Estimated by a model fitted to DFT

formula, theory, remark, result
P63mc AlN(11-20) on Pnma Sr2Si(100), ML-predicted r²SCAN+rVV10, -, work of separation (WoS) 0.9 J/m²
P4132 Ta3Al2C(110)/P21/m Nb2Se3(10-1) stack, ML-predicted r²SCAN+rVV10, -, work of separation (WoS) 1.9 J/m²
Cmcm BaPd(010)/Pm-3m MgAu(110) stack, ML-predicted r²SCAN+rVV10, -, work of separation (WoS) 1.1 J/m²
F-43m CuI(110)/P4/nmm NdOCl(001) stack, ML-predicted r²SCAN+rVV10, -, work of separation (WoS) 0.2 J/m²
P63/mmc Ti(0001)/I4/mmm Rb2HgO2(001) stack, ML-predicted r²SCAN+rVV10, this method failed a lab check: work of separation, work of separation (WoS) 0.3 J/m²
Cmcm YSi(111)/I4/mmm In(110) stack, ML-predicted r²SCAN+rVV10, -, work of separation (WoS) 1.4 J/m²
I4/mmm TiAl3(112)/Pnma SrGd2O4(001) stack, ML-predicted r²SCAN+rVV10, this method failed a lab check: work of separation, work of separation (WoS) 1.4 J/m²
Pm-3m TmAu(100) on R-3m PdCoO2(0001), ML-predicted r²SCAN+rVV10, -, work of separation (WoS) 5.5 J/m²
Pnma Ni2Si(001)/Fm-3m Al(111) stack, ML-predicted r²SCAN+rVV10, -, work of separation (WoS) 3.3 J/m²
Cmc21 MoP2(111)/Fm-3m Mg2Ge(111) stack, ML-predicted r²SCAN+rVV10, this method failed a lab check: work of separation, work of separation (WoS) 1.3 J/m²
P21/m MoTe2(001)/Pm-3m LuPd(100) stack, ML-predicted r²SCAN+rVV10, -, work of separation (WoS) 1.9 J/m²
P6/mmm SrAg5(0001)/Pm-3m NdB6(111) stack, ML-predicted r²SCAN+rVV10, -, work of separation (WoS) 1.6 J/m²
P-62m TaN(10-10)/P-3m1 Mg3Sb2(0001) stack, ML-predicted r²SCAN+rVV10, this method failed a lab check: work of separation, work of separation (WoS) 2.5 J/m²
P63/mmc Hf(10-10)/P63/mmc Nd(0001) stack, ML-predicted r²SCAN+rVV10, -, work of separation (WoS) 2.7 J/m²
AgMg(110) on top of antifluorite-type Li2O(111), ML-predicted r²SCAN+rVV10, this method failed a lab check: a work of adhesion's change between two substrates, interfacial cleavage energy 0.6 J/m²
P4132 Ta3Al2C(110)/Pm-3m BaZrO3(110) stack, ML-predicted r²SCAN+rVV10, this method failed a lab check: work of separation, work of separation (WoS) 1.9 J/m²
Ce(001) on top of N-terminated antiperovskite-type Ti3AlN(001), ML-predicted r²SCAN+rVV10, "this method has passed no lab check, and failed one on pairs that react", interfacial cleavage energy 2.3 J/m²
Cmcm TlI(010) on I4/mmm Ba4Sb2O(101), ML-predicted r²SCAN+rVV10, -, work of separation (WoS) 0.5 J/m²
I4/mcm Hf2Si(001)/P42/mnm IrO2(110) stack, ML-predicted r²SCAN+rVV10, -, work of separation (WoS) 5.8 J/m²
P63/mmc RhTe(10-11)/Fm-3m AgCl(100) stack, ML-predicted r²SCAN+rVV10, this method failed a lab check: work of separation, work of separation (WoS) 0.8 J/m²
I4/mmm In(001) on P21/m Ir4Si5(001), ML-predicted r²SCAN+rVV10, -, work of separation (WoS) 2.3 J/m²
Pa-3 PdAs2(110)/F-43m GaSb(110) stack, ML-predicted r²SCAN+rVV10, this method failed a lab check: work of separation, work of separation (WoS) 1.3 J/m²
Fm-3m Ag(110)/P6422 TaSi2(0001) stack, ML-predicted r²SCAN+rVV10, -, work of separation (WoS) 2.3 J/m²
P63/mcm Hf5Ge3(10-10)/I-42d CuInS2(110) stack, ML-predicted r²SCAN+rVV10, this method failed a lab check: work of separation, work of separation (WoS) 2.7 J/m²
Cmcm BaPd(010) on Pa-3 RuTe2(100), ML-predicted r²SCAN+rVV10, this method failed a lab check: work of separation, work of separation (WoS) 1.4 J/m²
Pnnm CuSe2(101)/Pa-3 PdSb2(110) stack, ML-predicted r²SCAN+rVV10, -, work of separation (WoS) 1.1 J/m²
I4mm Pb2ZrTiO6(100) [perovskite (110)]/Pm-3m CsAu(110) stack, ML-predicted r²SCAN+rVV10, -, work of separation (WoS) 0.9 J/m²
Fm-3m Au(110)/P63/mmc MoSe2(0001) stack, ML-predicted r²SCAN+rVV10, this method failed a lab check: work of separation, work of separation (WoS) 0.9 J/m²
Cmcm NaAlF4(010)/Immm K2PtS2(001) stack, ML-predicted r²SCAN+rVV10, -, work of separation (WoS) 0.4 J/m²
Pm-3m LuPd(100)/P6/mmm YSi2(11-20) stack, ML-predicted r²SCAN+rVV10, -, work of separation (WoS) 2.5 J/m²
P21/c MoO2(10-1)/P63/mmc Ta2GaC(0001) stack, ML-predicted r²SCAN+rVV10, -, work of separation (WoS) 4.1 J/m²
P-3m1 PtTe2(0001)/P-3m1 Ag2F(10-10) stack, ML-predicted r²SCAN+rVV10, -, work of separation (WoS) 0.8 J/m²